According to ML-r2SCAN meta-GGA, Ba₄Pd₂W (No. 12) has a bare plasma frequency ωpl of 1.9 eV.

According to an ML model of a dielectric-dependent hybrid + spin-orbit coupling, the SrHf₀.₅Ti₀.₅O₃/KSbO₃ heterojunction on La₀.₅Y₀.₅Sc₀.₅Lu₀.₅O₃(001) (remark: this method failed a lab check) has a band offset VBM(SrHf₀.₅Ti₀.₅O₃) − VBM(KSbO₃) of 0.1 eV.